Machine-learning estimates, not calculations

surrogate HSE06 predicts that chlorine hopping via vacancies in HfSiO4 (I41/amd) (zircon-type, on O's site, paired with a vacancy of O, charge -1) has an activation energy for migration of 4.56 eV.

ML-predicted HSE06 gives mobile interstitial Cr in the +2 charge state in HfO2 (polar orthorhombic) an energy barrier for diffusion (excluding formation) of 2.77 eV.

surrogate r2SCAN predicts that the -1 state of interstitial As in Sc2O3 (Ia-3) (bixbyite) has a migration barrier of 1.17 eV.